Predictions of a model fitted to DFT for real and hypothetical materials (not first-principles results)

ML-r²SCAN run on CaMoP4 in Cm, #8 finished: formation energy = -0.64 eV per atom
ML-r²SCAN run on Ca2PoF2 in I4/mmm, #139 finished: formation energy = -3.16 eV per atom
ML-r2SCAN+rVV10 run on Na15Ge5Te5Se6S4 in P-1, #2 finished: formation energy = -0.98 eV per atom
ML-r2SCAN+rVV10 run on IrIn6Bi2 in P3 finished: formation energy = -0.07 eV per atom
ML-r²SCAN run on SrNb2O3 in I4/mmm, #139 finished: formation energy = -2.44 eV per atom
ML-r²SCAN run on Ta5VMo4 in P4/mmm finished: formation energy = -0.15 eV per atom
ML-r2SCAN+rVV10 run on Zn4(BH4)Br7 in P3m1 finished: formation energy = -0.68 eV per atom
ML-r²SCAN run on SrNi3C in Pm-3m, #221 finished: formation energy = 0.08 eV per atom